A fitted model's guesses for real and hypothetical materials:

compound  theory  remark  result
amorphous B0.8Mg0.2O1.4–4H-SiC interface  ML-r²SCAN with hybrid band edges  a learned potential made the glass; this method failed a lab check  CBO (B0.8Mg0.2O1.4 − 4H-SiC) 2.80 eV
amorphous Si0.5Zr0.5O1.45N0.36–Si interface  ML-r²SCAN with hybrid band edges  a learned potential made the glass; this method failed a lab check  CBO (Si0.5Zr0.5O1.45N0.36 − Si) 1.34 eV
amorphous Tb0.8Ti0.2O1.37N0.15–4H-SiC interface  ML-r²SCAN with hybrid band edges  a learned potential made the glass; this method failed a lab check; 4f levels left out  CBO (Tb0.8Ti0.2O1.37N0.15 − 4H-SiC) -0.01 eV
amorphous Lu0.7Sc0.3O1.5–GaAs interface  ML-r²SCAN with hybrid band edges  a learned potential made the glass; this method failed a lab check  CBO (Lu0.7Sc0.3O1.5 − GaAs) 2.00 eV
amorphous Nd0.6Sm0.4O1.09P0.27 on GaN  ML-r²SCAN with hybrid band edges  a learned potential made the glass; this method failed a lab check; 4f levels left out  CBO (Nd0.6Sm0.4O1.09P0.27 − GaN) 1.05 eV
amorphous Be0.7Ta0.3O1.45–MoS2 monolayer interface  ML-r²SCAN with hybrid band edges  a learned potential made the glass; this method failed a lab check  CBO (Be0.7Ta0.3O1.45 − MoS2) 2.16 eV
amorphous Sc0.9Hf0.1O1.55–InAlAs2 interface  ML-r²SCAN with hybrid band edges  a learned potential made the glass; this method failed a lab check  CBO (Sc0.9Hf0.1O1.55 − InAlAs2) 1.80 eV
amorphous Hf0.9Sc0.1O1.95–Ga2AsP interface  ML-r²SCAN with hybrid band edges  a learned potential made the glass; this method failed a lab check  CBO (Hf0.9Sc0.1O1.95 − Ga2AsP) 1.68 eV
amorphous Lu0.7Sn0.3O1.65–Si interface  ML-r²SCAN with hybrid band edges  a learned potential made the glass; this method failed a lab check  CBO (Lu0.7Sn0.3O1.65 − Si) 0.52 eV
amorphous Hf0.9Zr0.1O2–MoS2 monolayer interface  ML-r²SCAN with hybrid band edges  a learned potential made the glass; this method failed a lab check  CBO (Hf0.9Zr0.1O2 − MoS2) 2.28 eV
amorphous La0.5Si0.5O1.5N0.17 on 4H-SiC  ML-r²SCAN with hybrid band edges  a learned potential made the glass; this method failed a lab check  CBO (La0.5Si0.5O1.5N0.17 − 4H-SiC) 1.63 eV
amorphous Ga0.8Ta0.2O1.7–MoS2 monolayer interface  ML-r²SCAN with hybrid band edges  a learned potential made the glass; this method failed a lab check  CBO (Ga0.8Ta0.2O1.7 − MoS2) 0.77 eV